These calculated values have been blurred a little, so none is exact.

If approximate r2SCAN meta-GGA is used for the sulfur–magnesium complex (SO–MgGa) in beta-gallia, the resulting metastable acceptor level (0/−1) above Ev is about 0.99 eV.
The approximate HSE06 hybrid DFT result for the metastable acceptor level (0/−1) above Ev of the hydrogen–sodium complex (H(i)–Na(Ca)) in calcium difluoride (CaF2) (Fm-3m) is 7.46 eV.
The metastable donor level (+1/0) above Ev obtained with approximate r2SCAN meta-GGA for F on O's site next to Sr on Zr's site in monoclinic ZrO2 (P21/c) (remark: the host may rearrange around F_O–Sr_Zr(+1)) is 0.53 eV.
The table lists the approximate HSE06 hybrid DFT metastable donor level (+1/0) above Ev for an oxygen monovacancy (VO) in wurtzite zinc monoxide (P63mc) as 1.12 eV.
This section concerns N on Te's site next to P on Te's site in ZnTe (F-43m) (remark: the host may rearrange around N_Te–P_Te(+2); a lower state of N_Te–P_Te(+1) may be missing), whose metastable double donor level (+2/+1) above Ev in approximate HSE06 hybrid DFT is 0.8 eV.
With exchange and correlation described by approximate r2SCAN meta-GGA, the metastable donor level (+1/0) above Ev for the hydrogen–yttrium complex (H(i)–Y(Ca)) in cubic calcium difluoride is 3.71 eV.
This section concerns the silicon–chlorine complex (SiZr–ClO) in monoclinic zirconium oxide, whose metastable acceptor level (0/−1) above Ev in approximate HSE06 hybrid DFT is about 4.61 eV.
In this work, the metastable triple acceptor level (−2/−3) above Ev for the vacancy–tantalum complex (VHf–TaHf) in hafnium zirconate (HfZrO4) (Pc, an ordered alloy) at the approximate r2SCAN meta-GGA level is about 0.63 eV.
Approximate r2SCAN meta-GGA puts the metastable donor level (+1/0) above Ev for the vacancy–aluminum complex (VZn–AlZn) in zinc-blende ZnS (remark: the host may rearrange around Al_Zn–v_Zn(+1)) at -0.32 eV.
The metastable transition level (+6/+5) above Ev for the hafnium–carbon complex (HfAl–CO) in sapphire (aluminium oxide) (remark: C_O–Hf_Al(+5) may not be converged; the host may rearrange around C_O–Hf_Al(+5)), according to approximate r2SCAN meta-GGA, is about -0.4 eV.
